* Ag12CuAl6 (space group R-3): ML-DFT-r2SCAN percentage of solar radiation absorbed by an opaque slab 23.8 %
* Zn16In8Ga7RuRh32 (space group P63mc): ML-DFT-r2SCAN ε″ (interband, 1.5 eV) 25.2
* Ca3PbS4 (space group I4/mmm): ML-r2SCAN+rVV10 m*_DOS,h 0.46 m_e
* CdAu2SiSe4 (space group I222): ML-r2SCAN+rVV10 c-axis hole mass mh,c 0.54 m_e
* BeAs2 (space group C2/c), Ge-on-As substitution: ML-DFT-HSE06 (remark: further charges may be stable) E_CBM - E(-/0) 1.01 eV
* SrAg5(0001) [P6/mmm] on NiGe(101) [Pnma]: ML-r2SCAN+rVV10 ΔΦ (SrAg5 relative to NiGe) -0.88 eV
* SmCoSeO6 (space group P-31c): ML-r2SCAN+U phonon free energy Fph(50 K) 78.4 meV/atom
* amorphous Ge41Te51Se8: ML-r2SCAN+rVV10 (remark: a learned potential made the glass) mean coordination number ⟨r⟩ 2.8